single-layer bismuth selenide in contact with tantalum carbide (100)
functional: ML-r2SCAN+rVV10 with HSE06 band edges
remark: this method failed a lab check
Schottky barrier to the conduction band: -0.89 eV

monolayer HfSe2 on Ni(100)
functional: ML-r2SCAN+rVV10
work of adhesion W<sub>adh</sub> for rigid separation: 1.34 J/m2

Os2VGa (Fm-3m), (311) surface
functional: ML-r2SCAN+rVV10
surface energy per unit area: 3.47 J/m2

InGeF3 (P21/m), (30-1) surface, from the bulk band edges
functional: ML-HSE
valence band maximum below the vacuum level: 5.63 eV

C3H10Mn2N2Ca2 (Cmc21)
functional: ML-r2SCAN+rVV10
average electron effective mass: 2.06 mₑ

amorphous Si46Al31Y23 oxynitride with 40% N
functional: ML-r²SCAN
remark: a learned potential made the glass
energy of formation per atom: -2.39 eV per atom

tetragonal La<sub>3</sub>Ir<sub>7</sub>Ga<sub>2</sub> (P4)
functional: ML-r²SCAN
bulk modulus B<sub>0</sub>: 175 GPa

cubic Mo<sub>3</sub>Ga<sub>2</sub>O (P4<sub>1</sub>32), (310) face
functional: ML-r²SCAN
work function Φ: 4.23 eV

monoclinic Na<sub>5</sub>YO<sub>4</sub> (C2/m)
functional: ML-r²SCAN
valence-band hole effective mass: 4.7 mₑ

orthorhombic CuHg<sub>2</sub>BS<sub>4</sub> (Pmn2<sub>1</sub>), (010) face
functional: ML-r²SCAN
r²SCAN adsorption energy of H: 0.68 eV

rhombohedral HoOCl (R-3m)
functional: ML-r²SCAN
average LTC at 300 K excluding isotope scattering, from r2SCAN Boltzmann transport calculations: 11.3 W/m-K

amorphous Si47Al32Y21 oxynitride with 36% N
functional: an ML model of a learned potential
mass density: 3.41 g/cm3

RbNaAlFeAs4O14 (P21/c)
functional: ML-r²SCAN
average electron effective mass: 31 mₑ

BaCO3 (R-3c), O vacancy
functional: ML-r2SCAN with HSE06 band edges
remark: further charges may be stable
trap level E<sub>t</sub> − E<sub>v</sub> (-/0): 5.70 eV

orthorhombic Sr<sub>3</sub>PdSb<sub>2</sub> (Pnma)
functional: ML-r²SCAN
remark: without LO-TO splitting
highest Γ-point phonon frequency: 171 cm^-1

Co2As2O5 (P-1), (01-1) surface, from the bulk band edges
functional: ML-r2SCAN+U
valence band maximum below the vacuum level: 5.81 eV